| crystal | space group | method | reflectance at 650 nm [%] |
|---|---|---|---|
| YTc2In9 | P4/mmm | ML-DFT (r2SCAN) | 52.5 |
| Mn8Ge | I4/mmm | ML-DFT (r2SCAN) | 52.1 |
| ClZnTa | P2/m | ML-DFT (r2SCAN) | 43.2 |
| Hf7Ti4CuSb7 | I4/mmm | ML-DFT (r2SCAN) | 48.8 |